Estimated by a model fitted to DFT

[ML-estimated r2SCAN+rVV10] Ti9Se2(010) [Pbam]/YGe(111) [Cmcm] junction: work of separation per unit area = 1.85 J/m^2
[ML-estimated r2SCAN+rVV10] Bi4Se3(0001) [R-3m]/MgO2H2(0001) [P-3m1] junction (remark: this method failed a lab check: work of separation): work of separation per unit area = 0.25 J/m^2
[ML-estimated r2SCAN+rVV10] NdRhO3(001) [Pnma]/SrSnO3(001) [Pnma] junction: work of separation per unit area = 3.09 J/m^2
[ML-estimated r2SCAN+rVV10] YSi2(10-10) [P6/mmm]/AlB2(10-11) [P6/mmm] junction: work of separation per unit area = 1.83 J/m^2
[ML-estimated r2SCAN+rVV10] TiAl3(001) [I4/mmm]/BaNb4O6(001) [P4/mmm] junction: work of separation per unit area = 1.96 J/m^2
[ML-estimated r2SCAN+rVV10] WSi2(110) [I4/mmm]/La2O2Te(103) [I4/mmm] junction (remark: this method failed a lab check: work of separation): work of separation per unit area = 1.4 J/m^2
[ML-estimated r2SCAN+rVV10] TiO2(100) [P4_2/mnm]/PbSe(100) [Fm-3m] junction: work of separation per unit area = 0.3 J/m^2
[ML-estimated r2SCAN+rVV10] Nb(111) [Im-3m]/HfS2(0001) [P-3m1] junction (remark: this method failed a lab check: work of separation): work of separation per unit area = 2.04 J/m^2
[ML-estimated r2SCAN+rVV10] BaNbO3(100) [Pm-3m]/YGe(010) [Cmcm] junction: work of separation per unit area = 2.8 J/m^2
[ML-estimated r2SCAN+rVV10] AlTaO4(010) [Pbcn]/SnSe2(0001) [P-3m1] junction: work of separation per unit area = 0.43 J/m^2
[ML-estimated r2SCAN+rVV10] Fm-3m Rh(111) on F-43m CdTe(111)B (remark: this method failed a lab check: work of separation): work of separation per unit area = 2.11 J/m^2
[ML-estimated r2SCAN+rVV10] PdTe(10-10) [P6_3/mmc]/ZrO2(110) [Fm-3m] junction (remark: this method failed a lab check: work of separation): work of separation per unit area = 0.44 J/m^2
[ML-estimated r2SCAN+rVV10] Bi2In4S9(100) [P2_1/m]/NaErS2(10-14) [R-3m] junction: work of separation per unit area = 0.5 J/m^2
[ML-estimated r2SCAN+rVV10] InNbO4(010) [P2/c]/Ge4As2Te7(0001) [R-3m] junction: work of separation per unit area = 0.43 J/m^2
[ML-estimated r2SCAN+rVV10] Sn(100) [I4_1/amd]/Cu2GeTe3(010) [Imm2] junction: work of separation per unit area = 0.58 J/m^2
[ML-estimated r2SCAN+rVV10] HfRu(111) [Pm-3m]/Nb(100) [Im-3m] junction: work of separation per unit area = 4.72 J/m^2
[ML-estimated r2SCAN+rVV10] Ni2Si(100) covered by Ti(0001) (remark: this method has passed no lab check, and failed one on pairs that react): interface separation energy = 4.54 J/m^2
[ML-estimated r2SCAN+rVV10] MoN(11-20) [P6_3mc]/ScPt3(111) [Pm-3m] junction: work of separation per unit area = 3.84 J/m^2
[ML-estimated r2SCAN+rVV10] Ti3Al(0001) [P6_3/mmc]/FeNi3(110) [Pm-3m] junction: work of separation per unit area = 5.15 J/m^2
[ML-estimated r2SCAN+rVV10] PdSi(011) covered by Pd(111) (remark: this method has passed no lab check, and failed one on pairs that react): interface separation energy = 3.79 J/m^2
[ML-estimated r2SCAN+rVV10] LiO(10-10) [P6_3/mmc]/ZnGa2O4(111) [Fd-3m] junction: work of separation per unit area = 1.64 J/m^2
[ML-estimated r2SCAN+rVV10] Ti3AlN(111) [Pm-3m]/Pt(111) [Fm-3m] junction: work of separation per unit area = 5.87 J/m^2
[ML-estimated r2SCAN+rVV10] BaPd(010) [Cmcm]/HfSiO4(110) [I4_1/amd] junction (remark: this method failed a lab check: work of separation): work of separation per unit area = 0.61 J/m^2
[ML-estimated r2SCAN+rVV10] BiCuS2(001) [Pnma]/Li3N(10-10) [P6/mmm] junction: work of separation per unit area = 0.75 J/m^2
[ML-estimated r2SCAN+rVV10] CoB(001) [Pnma]/TaAs(101) [I4_1md] junction: work of separation per unit area = 3.51 J/m^2
[ML-estimated r2SCAN+rVV10] IrO2(100) [P4_2/mnm]/ZrO2(110) [Pca2_1] junction (remark: this method failed a lab check: work of separation): work of separation per unit area = 1.69 J/m^2
[ML-estimated r2SCAN+rVV10] Fm-3m Pb(110) on P63/mmc BN(0001) (remark: this method failed a lab check: work of separation): work of separation per unit area = 0.3 J/m^2
[ML-estimated r2SCAN+rVV10] SrAg5(10-10) [P6/mmm]/BaHBr(001) [P4/nmm] junction (remark: this method failed a lab check: work of separation): work of separation per unit area = 0.46 J/m^2
[ML-estimated r2SCAN+rVV10] Cmcm VB(010) on Fm-3m Cu(100): work of separation per unit area = 3.49 J/m^2
[ML-estimated r2SCAN+rVV10] LaCu2(0001) [P6/mmm]/PdAs2(111) [Pa-3] junction: work of separation per unit area = 3.13 J/m^2
[ML-estimated r2SCAN+rVV10] Y2BiO2(001) [I4/mmm]/GeSe(100) [Pnma] junction (remark: this method failed a lab check: work of separation): work of separation per unit area = 1.78 J/m^2
[ML-estimated r2SCAN+rVV10] Rh(111) on MgGa2O4(001) (spinel structure) (remark: this method failed a lab check: a work of adhesion's change between two substrates): interface separation energy = 1.18 J/m^2